Rough figures, taken from calculations and perturbed at random

Compound	Space group	Case	Method	Remark	Result
silicon	-	C at a site normally held by Si as a nearest neighbour of the Fe interstitial	approximate HSE06	-	complex binding energy for total charge +1 0.05 eV
monoclinic HfO2	-	Al on the Hf site paired with an extra, interstitial Li atom	approximate HSE06	some electrons of Al_Hf–Li_i(-1) may be the host's own	defect-pair binding energy for Al_Hf(-1) + Li_i(0) → Al_Hf–Li_i(-1) 0.79 eV
zinc-blende InP	F-43m	Se occupying one P site adjacent to a single Sn atom replacing In	approximate HSE06	-	binding energy (positive if they attract) (Se_P(+1) + Sn_In(+1) + e⁻ → Se_P–Sn_In(+1)) -0.69 eV
α-Al2O3	R-3c	Hf on Al's site next to Hf on Al's site	approximate HSE06	some electrons of Hf_Al–Hf_Al(-3) may be the host's own; some electrons of Hf_Al(-2) may be the host's own	reaction energy gain for Hf_Al(-2) + Hf_Al(-1) → Hf_Al–Hf_Al(-3) 2.08 eV
wurtzite BeO	-	vacancy left by a missing Be atom and a vacancy on the Be sublattice side by side	approximate HSE06	v_Be–v_Be(+2) can rearrange into a lower defect; v_Be–v_Be(+1) can rearrange into a lower defect; the host may rearrange around v_Be–v_Be(+1); v_Be–v_Be can rearrange into a lower defect	+2/+1 level relative to the VBM 0.29 eV
β-Si3N4	-	interstitial H beside substitutional C on the N sublattice	approximate HSE06	-	+2/0 charge-state transition energy above the VBM -0.26 eV
wurtzite GaN	P63mc	F_N substitution beside Al in place of one Ga atom	approximate HSE06	-	binding energy of the 0 complex -0.02 eV
anatase TiO2	-	yttrium atom occupying a titanium site beside yttrium on the titanium site	approximate HSE06	-	binding energy (positive if they attract) (Y_Ti(0) + Y_Ti(0) → Y_Ti–Y_Ti(0)) 0.46 eV
HfSiO4	I41/amd	gallium migration by the interstitial mechanism, zircon-type, charge +1	approximate r2SCAN	-	activation energy for migration (along [0 0 1]) 0.37 eV
β-Ga2O3	-	Fe in place of one Ga atom next to Li in place of one Ga atom	approximate HSE06	-	thermodynamic charge transition level (0/-1) from the valence band 0.9 eV
low quartz (SiO2)	-	C_O-Mg_Si complex	approximate HSE06	C_O–Mg_Si(+1) may not be converged	+1/0 level, VBM-referenced 4.31 eV
wurtzite AlN	P63mc	B_Al-Mg_Al complex	approximate HSE06	-	binding energy of the 0 complex 0.97 eV
4H-SiC	-	Cl at a site normally held by C directly beside a single Be atom replacing Si	approximate HSE06	-	neutral binding energy 7.33 eV
TaC	Fm-3m	vanadium migration by the vacancy mechanism, rock-salt, on Ta's site, paired with a vacancy of Ta	approximate r2SCAN	The lowest form has the vacancy as far from the guest as the definition allows, so they may repel, and be kept together only by the definition	migration barrier (in all three dimensions) 4.44 eV
fcc Au	-	Zr substituting Au and migrating via a Au vacancy	approximate r2SCAN	-	migration barrier (in all three dimensions) 1.74 eV
HfZrO4	Pc	complex of C substituting for O and Mg at a Hf site, an ordered alloy	approximate HSE06	-	complex binding energy for total charge -2 0.07 eV
cubic CaF2	-	interstitial F atom next to a single La atom replacing Ca	approximate HSE06	the host may rearrange around La_Ca–F_i(-1)	transition level above valence band (0/-1) 8.91 eV
h-BN	P63/mmc	nearest-neighbour pair of a vacancy left by a missing B atom and Si on the B sublattice	approximate HSE06	Si_B–v_B(-3) may not be converged	-2/-3 ionization level above the VBM 5.89 eV
rock-salt MgO	-	interstitial Fe atoms in charge state +2, unpaired electrons: 4	approximate r2SCAN	-	migration barrier (in all three dimensions) 0.34 eV
Sc2O3	-	mobile interstitial S carrying total charge -2, bixbyite	approximate HSE06	In r2SCAN a form with the displaced host atom further from the guest, or the host further rearranged, lies up to 1.1 eV below the lowest compact form	energy barrier for diffusion (excluding formation) (in all three dimensions) 1.5 eV
Y3Al5O12	-	Ni(i) carrying total charge +2, garnet, unpaired electrons: 2	approximate r2SCAN	-	migration energy (in all three dimensions) 0.24 eV
GaAs	F-43m	diffusing W interstitials [0], zinc-blende	approximate r2SCAN	At the highest saddle the closed shell isn't the lowest electronic state; If the spin changes on the way, to 2 unpaired electrons, the barrier in r2SCAN in the smaller cell could be as low as 1.54 eV	kinetic barrier to long-range diffusion (in all three dimensions) 1.56 eV
Ni	Fm-3m	Cu migration by the vacancy mechanism, fcc, on Ni's site, paired with a vacancy of Ni	approximate r2SCAN	-	kinetic barrier to long-range diffusion (in all three dimensions) 1.19 eV
rutile SnO2	-	interstitial hydrogen beside nitrogen substituting for oxygen	approximate HSE06	N_O–H_i(+5) may not be converged; the host may rearrange around N_O–H_i(+5)	transition level above valence band (+5/+2) 0.17 eV
rhombohedral perovskite LaAlO3	-	single N atom replacing O directly beside F substituting for O	approximate HSE06	the host may rearrange around F_O–N_O(+3); the host may rearrange around N_O(+2)	binding energy for F_O(+1) + N_O(+2) → F_O–N_O(+3) -0.31 eV
C	Fd-3m	first-neighbour pair formed by C at an interstitial site and O at a site normally held by C	approximate HSE06	-	Fermi-level-dependent binding energy at mid-gap 9.88 eV
GeO2	P42/mnm	Sc migration by the vacancy mechanism, rutile, on Ge's site, paired with a vacancy of Ge, charge -5	approximate HSE06	The guest and the vacancy have formal charges of one sign, so they may repel, and be kept together only by the definition	energy barrier for diffusion (excluding formation) (along [0 0 1]) 3.22 eV
InGaZnO4	P2/m	Al on Ga's site next to a vacancy of O, an ordered alloy	approximate HSE06	-	+2/0 thermodynamic level (from VBM) 2.24 eV
monoclinic ZrO2	-	Sr on the Zr sublattice adjacent to one Cl atom in place of a host O atom	approximate HSE06	-	binding energy of the complex formed via Cl_O(+1) + Sr_Zr(-2) → Cl_O–Sr_Zr(-1) 1.31 eV
ZnSe	-	mobile interstitial In with charge +1, zinc-blende	approximate HSE06	-	hopping barrier for long-range diffusion (in all three dimensions) 0.43 eV
La2O3	-	-3 state of Sc_La bound to a nearest-neighbour La vacancy, hexagonal	approximate r2SCAN	-	migration barrier (within the (0 0 1) plane) 1.64 eV
bixbyite In2O3	Ia-3	complex of F in place of one O atom and Mg substituting for In	approximate HSE06	-	binding energy (positive if they attract) (between neutral defects) 2.66 eV